ML-DFT-r2SCAN gives LaFrW$_{2}$O$_{8}$ (C2/m) a hole mass of 4.5 m_e.

ML-r²SCAN+U predicts that W2CeReO6 (C2/m) has a hole mass of 3.5 m_e.

ML-DFT-r2SCAN predicts that Sr2Ga2Te5 (Cc) has a hole mass of 0.85 m_e.

ML-DFT-r2SCAN predicts that Rb$_{2}$K$_{3}$AuAs$_{2}$ (P2$_{1}$3) has a hole mass of 5.3 m_e.

ML-DFT-r2SCAN predicts that Mo$_{3}$Sb$_{2}$O$_{14}$ (P$\bar{1}$) has a hole mass of 5.8 m_e.

ML-DFT-r2SCAN predicts that Ag$_{3}$SF (P2$_{1}$2$_{1}$2$_{1}$) has a hole mass of 1.09 m_e.

ML-HSE06 with spin-orbit coupling where it matters, averaged at 300 K, over all directions gives SiGeS (Pca2$_{1}$) a mean hole mass in HSE06 of 0.51 mₑ.

ML-HSE06 with spin-orbit coupling where it matters, averaged at 300 K gives Mg$_{4}$Si$_{2}$Ge$_{3}$O$_{10}$ (I$\bar{4}$2d) (carriers: both) a mean hole mass in HSE06 of 2.90 mₑ.

ML-r²SCAN+rVV10 predicts that TiMn$_{2}$TeBr$_{4}$Cl$_{2}$ (C2/m) has a hole mass of 1.46 m_e.

ML-r²SCAN+rVV10 gives Cs$_{2}$K$_{2}$VSi$_{2}$PS$_{10}$ (C2/m) a hole mass of 9.4 m_e.

ML-r²SCAN+rVV10 gives Cs$_{6}$Na$_{2}$Ca$_{3}$Ag$_{8}$PbBr$_{24}$ (P2) a hole mass of 1.15 m_e.

ML-DFT-r2SCAN gives LiTl2AlF6 (Fm-3m) a hole mass of 1.52 m_e.

ML-r²SCAN+rVV10 gives CsBeScO$_{3}$ (Cmcm) a hole mass of 2.04 m_e.

ML-r²SCAN+rVV10 predicts that ordered Cs$_{2.25}$K$_{0.75}$ZnBr$_{5}$ (P1) has a hole mass of 10.2 m_e.

ML-r²SCAN+rVV10 gives RbAg5O3 (C2/m) a hole mass of 1.43 m_e.

ML-HSE06 with spin-orbit coupling where it matters, averaged at 300 K, over all directions predicts that AgAl3As2S2 (Cmm2) has a mean hole mass in HSE06 of 0.91 mₑ.